| Compound | Symmetry | Functional | E_f [eV per atom] |
|---|---|---|---|
| monoclinic Mg₃Zn₃Bi₄S₁₂ | C2/c | ML-r2SCANh | -0.9 |
| monoclinic Sc₂MnSnSe₆ | P2₁/c | ML-r2SCAN+rVV10 | -1.3 |
| KHf2Zr6As4Te8 | P-3m1 | ML-r²SCAN | -1.2 |
| tetragonal Cs₅Ba₂Li₂AgTe₈ | I4/mmm | ML-r2SCAN+rVV10 | -1.2 |